# Surrogate-model predictions (not simulated directly)

When Pm-3m K3AuO(100) on Pm-3m ScF3(110) is calculated with ML-r2SCAN+rVV10 with HSE06 band edges, the valence offset (film less substrate) is 6.0 eV.
When NiGaAlS₃Se (P1) is calculated with ML-r2SCAN+rVV10, the mean electron mass is 4 m_e.
We ran ML-HSE06 hybrid DFT on ZnFe₂GeN₄ (I2₁2₁2₁) and found that its estimated band gap is 2.3 eV.
When Mn on Mg's site in SrMg3SiN4 (I41/a) (in the growth that favours it most) is calculated with ML-r2SCAN with HSE06 band edges (remark: further charges may be stable), the formation energy with Fermi level in mid gap is 0.4 eV.
When a Zn₂CoRh(101) slab (P4/mmm) is calculated with ML-r2SCAN meta-GGA, the surface energy is 1.9 J/m2.
We ran ML-r2SCAN meta-GGA on a largely disordered AlBa/a-ZrO₂ gate stack (remark: a learned potential made the glass) and found that its unrelaxed work of separation is 2.6 J/m².
We ran ML-HSE06 on a learned potential's paths on O migration by the vacancy mechanism in Sn7TiO16 (P1) (charge: -2, path: the easiest) and found that its migration barrier is 1.2 eV.
We ran ML-HSE06 + spin-orbit coupling on In0.5625Ga0.4375As/In0.5Al0.5As0.3125P0.6875 on InP(001) (remark: this method failed a lab check) and found that its hole barrier from the first layer into the second is 0.4 eV.
We ran ML-HSE06 hybrid DFT on the Znᵢ defect in Ca₂ZnO₃ (Fm3̄m) (remark: further charges may be stable) and found that its transition level above valence band (+1/0) is 3.7 eV.
We ran ML-r2SCAN meta-GGA on a Zr₂Sc₂Ti₂AlRh₁₃(001) slab (P4mm) and found that its adsorption energy of CH3 by r2SCAN is 0.2 eV.
We ran ML-r2SCAN+rVV10 on Sr₁₂Sn₂GeSe₁₅ (R3) (remark: without LO-TO splitting) and found that its top optical phonon is 189 cm-1.
When BaMgZrOs₃PtAl₂ (Pmmn) is calculated with ML-DFT (PBEsol), the estimated band gap is 0.0 eV.
When Ca₂Pt₂In₃Sn (Cm) is calculated with ML-r2SCAN meta-GGA, the plasma frequency is 4.4 eV.
When Li3N (P63/mmc) is calculated with ML-r2SCAN+rVV10, the mean lattice thermal conductivity with one isotope of each element at 300 K by the Boltzmann equation in r2SCAN is 9 W/(m K).
When Ti₃NiW₂O₁₂ (P4₂nm) (300 K) is calculated with ML-r2SCAN+U, the isotopically pure lattice thermal conductivity is 6 W/(m K).
When the Ge_As defect in SnSi₂As₃ (C2/m) is calculated with ML-r2SCAN+rVV10 with HSE06 band edges (remark: further charges may be stable), the transition level above valence band (+1/0) is 0.0 eV.
When Si on As's site in Ga8SbAs7 (F-43m) (in the growth that favours it most) is calculated with ML-r2SCAN with HSE06 band edges (remark: further charges may be stable), the formation energy with Fermi level in mid gap is 0.2 eV.
When TiN(001) on LaInO3(100) (orthorhombic perovskite structure) is calculated with ML-r2SCAN+rVV10 (remark: this method failed a lab check), the work of separation is 1.9 J/m².
When a PdH/AlGaN₂ (101̄0) Schottky contact is calculated with ML-r2SCAN with HSE06 band edges (remark: this method failed a lab check), the electron barrier is 2.0 eV.
We ran an ML model of an optimally tuned hybrid on CsLaSe2 (R-3m) and found that its estimated band gap is 3.6 eV.
When P63/mmc MoSe2(0001) on R-3 BaSnF6(11-20) is calculated with ML-r2SCAN+rVV10 with HSE06 band edges, the valence offset (film less substrate) is 5.7 eV.
We ran ML-r2SCAN+rVV10 with HSE06 band edges on NaF (100) [Fm3̄m] deposited on BaS₃ (100) [P4̄2₁m] and found that its valence offset (film less substrate) is -3.4 eV.
When Ta₄₈Y₁₉B₂₃Al₁₀ glass is calculated with ML-r2SCAN meta-GGA (remark: a learned potential made the glass), the density is 10.1 g/cm³.
We ran ML-r2SCAN and r2SCAN+rVV10 on K₂Sb₃ (Fddd) and found that its electronic permittivity is 9.
We ran ML-r2SCAN+rVV10 on amorphous Sb47As5Se48 (remark: a learned potential made the glass) and found that its Young's modulus is 21 GPa.
When LaPt2 on CdS(0001) is calculated with ML-r2SCAN with HSE06 band edges (remark: this method failed a lab check), the electron barrier is -0.4 eV.
When 32.4La₂O₃–59.2SiO₂–8.5Sc₂O₃ glass (mol%) is calculated with ML-HSE06 hybrid DFT (remark: a learned potential made the glass), the estimated gap with tail states is 5.7 eV.
We ran ML-r2SCAN with HSE06's shift on As₃₄Ge₂₆S₄₀ glass (remark: a learned potential made the glass; this method failed a lab check) and found that its estimated Tauc gap is 1.3 eV.
We ran ML-r2SCAN meta-GGA on La₃Cr₂ (R3̄) and found that its phonon-limited resistivity at 300 K is 238 μΩ cm.
We ran ML-r2SCAN+rVV10 on C₅H₁₅NO₇P₂ (P1̄) (remark: without LO-TO splitting) and found that its top optical phonon is 3409 cm-1.
When Eu₂ScTiCr₆As₁₀ (Cm) is calculated with ML-r2SCAN meta-GGA, the plasma frequency is 1.5 eV.
We ran ML-r2SCAN with HSE06 band edges on Ge on As's site in As2Te3 (I213) (in the growth that favours it most) (remark: further charges may be stable) and found that its formation energy with Fermi level in mid gap is 0.5 eV.